At the ML-r2SCAN level, MnYGe in #129 shows a magnetic moment of 0.000 μ_B/atom.